formula  symmetry  functional  isochoric specific heat at 298 K [J/(g K)]
triclinic Na9Sr3B19PBr3O33  P-1, triclinic  ML-r2SCAN  0.694